Estimated by a model fitted to DFT

We ran ML-estimated r2SCAN+rVV10 on β-Ta2N (10-10) on top of post-perovskite CaPtO3 (110) (remark: this method failed a lab check: work of separation) and found that its work of separation is 4.98 J/m².
When the TiSi-terminated Ti5Si3 (0001) (Mn5Si3 type)–Ce (001) interface is calculated with ML-estimated r2SCAN+rVV10 (remark: this method has passed no lab check, and failed one on pairs that react), the work of separation is 2.75 J/m².
We ran ML-estimated r2SCAN+rVV10 on hexagonal PtSn (10-11) on top of orthorhombic CuSe2 (010) and found that its work of separation is 1.3 J/m².
When rhombohedral TlErS2 (0001) on top of cubic Ge (111) is calculated with ML-estimated r2SCAN+rVV10, the work of separation is 0.57 J/m².
When cubic RhSi (110) on top of cubic TaIr3 (111) is calculated with ML-estimated r2SCAN+rVV10, the work of separation is 4.13 J/m².
When P63/mmc Co(0001) on P-3m1 Nd2O3(0001) is calculated with ML-estimated r2SCAN+rVV10 (remark: this method failed a lab check: work of separation), the work of separation is 1.37 J/m².
When Pnma Sb2Se3(100) on P4/nmm BiOBr(001) is calculated with ML-estimated r2SCAN+rVV10, the work of separation is 0.21 J/m².
When Pm-3m HoTl(111) on Pnnm FeAs2(001) is calculated with ML-estimated r2SCAN+rVV10 (remark: this method failed a lab check: work of separation), the work of separation is 2.66 J/m².
When cubic AcH2 (111) on top of hexagonal Y5Ge3 (0001) is calculated with ML-estimated r2SCAN+rVV10, the work of separation is 1.45 J/m².
When orthorhombic Pd2B (110) on top of cubic V3Sb (111) is calculated with ML-estimated r2SCAN+rVV10, the work of separation is 3.42 J/m².
We ran ML-estimated r2SCAN+rVV10 on tetragonal WO3 (001) on top of pyrochlore Gd2Ti2O7 (100) and found that its work of separation is 1.06 J/m².
We ran ML-estimated r2SCAN+rVV10 on body-centered cubic Na (111) on top of tetragonal Pd4Se (100) and found that its work of separation is 1.95 J/m².
When spinel ZnRh2O4 (100) on top of matlockite-type PbBrF (001) is calculated with ML-estimated r2SCAN+rVV10, the work of separation is 0.97 J/m².
We ran ML-estimated r2SCAN+rVV10 on R-3m CuRhO2(10-11) on F-43m TiCoSb(100) and found that its work of separation is 2.7 J/m².
When P4/nmm HfSiS(001) on C2/m CoGe(001) is calculated with ML-estimated r2SCAN+rVV10, the work of separation is 1.65 J/m².
When the Hf-terminated SrHfO3 (101) (orthorhombic perovskite type)–Ir (111) interface is calculated with ML-estimated r2SCAN+rVV10 (remark: this method failed a lab check: a work of adhesion's change between two substrates), the work of separation is 1.57 J/m².
When monoclinic TaSe3 (10-2) on top of rhombohedral RbHoS2 (0001) is calculated with ML-estimated r2SCAN+rVV10 (remark: this method failed a lab check: work of separation), the work of separation is 0.28 J/m².
When P42/nmc HfO2(100) on Pm-3m ScF3(110) is calculated with ML-estimated r2SCAN+rVV10, the work of separation is 1.47 J/m².
We ran ML-estimated r2SCAN+rVV10 on cubic LaPt2 (111) on top of α-Li2O (111) (remark: this method failed a lab check: work of separation) and found that its work of separation is 1.36 J/m².
When C2/c Pd5B2(201) on P63/mmc K3As(10-11) is calculated with ML-estimated r2SCAN+rVV10 (remark: this method failed a lab check: work of separation), the work of separation is 1.37 J/m².
When P21/m TiS3(001) on I41/a CaWO4(112) is calculated with ML-estimated r2SCAN+rVV10, the work of separation is 0.27 J/m².
We ran ML-estimated r2SCAN+rVV10 on tetragonal CoPt (001) on top of tetragonal Cu2ZnGeS4 (001) (remark: this method failed a lab check: work of separation) and found that its work of separation is 2.36 J/m².
When rhombohedral KPrO2 (0001) on top of orthorhombic Ba2PdF6 (100) is calculated with ML-estimated r2SCAN+rVV10, the work of separation is 0.77 J/m².
We ran ML-estimated r2SCAN+rVV10 on hexagonal Ta3AlC2 (0001) on top of rutile-type IrO2 (101) and found that its work of separation is 5.74 J/m².